Machine-learning estimates, not calculations

According to ML-estimated HSE, migration of the vanadium interstitial in wurtzite ZnO (P6₃mc, hexagonal) (q=+1) has a migration barrier of 1.13 eV.